Surrogate-model predictions

- wurtzite aluminum nitride [P6$_3$mc], interstitial Ni next to interstitial H (Ni$_{i}$–H$_{i}$): ML-DFT-HSE06 (remark: shallow levels aren't counted) (2+/+) charge transition level above the VBM 1.45 eV